Estimated by a model fitted to DFT

According to surrogate r2SCAN, H_C–V_C pair carrying total charge -2 in C (diamond-cubic) has a kinetic barrier to long-range diffusion of 3.77 eV.
At the estimated HSE06 level, Hf atom at an interstitial site [+4] in ZnS (zinc-blende) shows a diffusion barrier of 1.89 eV.
At the ML-estimated HSE06 level, N interstitial [-1] in β-Ga2O3 shows a hopping barrier for long-range diffusion of 1.5 eV.
According to surrogate r2SCAN, mobile interstitial Be in the 0 charge state in MoS2 (bulk 2H) has a migration barrier of 0.96 eV.
According to surrogate r2SCAN, C(As) diffusing via V(As) carrying total charge +2 in zinc-blende AlAs has a migration barrier of 2.36 eV.
At the estimated r2SCAN level, interstitially diffusing La, q = +3 in ZrO2 (tetragonal) shows an energy barrier for diffusion (excluding formation) of 2.4 eV.
According to ML-predicted HSE06, the Ru interstitial carrying total charge +2 in Cu2O (cuprite) has a diffusion barrier of 1.18 eV.
At the ML-estimated HSE06 level, interstitial Mn in the +1 charge state in 4H-SiC shows a kinetic barrier to long-range diffusion of 3.36 eV.
According to ML-predicted r2SCAN, interstitial Zr diffusion in WS2 [P63/mmc] (bulk 2H, charge +2) has a diffusion barrier of 1.38 eV.
According to ML-estimated r2SCAN, interstitial Pd atoms, q = +3 in polar orthorhombic HfO2 has a migration barrier of 2.66 eV.
At the estimated r2SCAN level, Mn migration by the interstitial mechanism in LiTaO3 [R3c] (rhombohedral, charge +2) shows a migration barrier of 1.36 eV.
According to estimated r2SCAN, interstitial Pt in charge state +2 in ZnSe [F-43m] (zinc-blende) has a migration barrier of 0.83 eV.
According to surrogate r2SCAN, Nb_B bound to a nearest-neighbour B vacancy in charge state -1 in BN (zinc-blende) has a migration barrier of 3.8 eV.
According to ML-r2SCAN, Cd on Ga moving with a neighbouring V_Ga in charge state -4 in GaN [P63mc] (wurtzite) has a diffusion barrier of 2.17 eV.
At the ML-HSE06 level, the +2 state of vacancy-assisted C on O sites (with V_O) in wurtzite BeO shows a diffusion barrier of 2.87 eV.
At the estimated HSE06 level, interstitial W in charge state +4 in SnO (tetragonal) shows an energy barrier for diffusion (excluding formation) of 1.4 eV.